Learned estimates of DFT results (not calculations).

We ran ML-r2SCAN with HSE06 band edges on Ti3Au on InGaAs2(001) (remark: this method failed a lab check) and found that its electron barrier is -0.11 eV.
We ran ML-hybrid DFT (HSE06) on a Cl$_\text{O}$ center in FeMgO$_2$ (P6$_3$/mmc, No. 194) (remark: further charges may be stable) and found that its transition level above valence band (+1/0) is 2.76 eV.
We ran ML-hybrid DFT (HSE06) on Si$_{0.87}$Ta$_{0.09}$Ti$_{0.04}$O$_{1.04}$N$_{0.67}$ glass (remark: a learned potential made the glass) and found that its predicted gap with tail states is 3.22 eV.
When the KNb$_{0.5}$Ta$_{0.5}$O$_3$/Pb$_{0.5}$Ba$_{0.5}$HfO$_3$ heterojunction, pseudomorphic on SrTiO$_3$(001) is calculated with an ML model of a dielectric-dependent hybrid with spin–orbit coupling (remark: this method failed a lab check), the hole barrier from the first layer into the second is -0.83 eV.